# Neural-network predictions for materials that may not exist (not first-principles results)

At the ML-r²SCAN level, TiMn3Al2C2 (P3m1) shows a σ_abs/V for a small spherical nanoparticle in water at λ = 700–1350 nm of 4.66 μm²/μm³. At the ML-r²SCAN+U and HSE06 level, InCrF₆ (#148) shows a birefringence δ of 0.019. According to ML-r²SCAN, CaNb₂Rh₃ (#123) has an imaginary part of the relative permittivity at 633 nm of 19.7. According to ML-r²SCAN, La₂Ag₃Zn₄Sn (#115) has a shear sound velocity of 1.51 km/s.